Crystal; Space group; Functional; Refractive index for 589 nm light polarised normal to the c axis
Cr1 Ge1 O6 Sn1; P42nm; ML-r2SCAN shifted to the HSE06 gap; 2.6
H6 In1 Rb2 V1; I4/mmm; ML-r2SCAN shifted to the HSE06 gap; 2.1
Au1 Br4 K5; I4/mmm; ML-r2SCAN+rVV10 shifted to the HSE06 gap; 1.8
Bi2 O12 Ti3 Y2; I4/mmm; ML-r2SCAN shifted to the HSE06 gap; 2.3
Ag1 Ca1 P1; P63/mmc; ML-r2SCAN+rVV10 shifted to the HSE06 gap; 4.0
Cr1 Cu1 Fe1 O4; P4122; ML-r2SCAN+U shifted to the HSE06 gap; 2.6
Ag1 Cs1 F6 Te1; P3; ML-r2SCAN shifted to the HSE06 gap; 1.6
F6 Li1 Ru1 Tl1; P312; ML-r2SCAN shifted to the HSE06 gap; 1.7
Cs1 Cu3 S2; P-3m1; ML-r2SCAN shifted to the HSE06 gap with spin–orbit coupling; 2.6
KCu2InF8; I422; ML-r2SCAN shifted to the HSE06 gap; 1.5
Ba2NI; R-3m; ML-r2SCAN+rVV10 shifted to the HSE06 gap; 2.5
Ba1 Ga2 Ir4 Sn4; I-42m; ML-r2SCAN shifted to the HSE06 gap with spin–orbit coupling; 4.7